Surrogate-model predictions for real and hypothetical materials

| Crystal | Space group | System | Method | E_surf [J/m²] |
|---|---|---|---|---|
| Ca3GeSe4 | R-3m, rhombohedral | (01-18) face | ML-r2SCAN+rVV10 | 0.48 |
| Ta6V9Ga2Si | P1, triclinic | (011) face | ML-r2SCAN+rVV10 | 2.89 |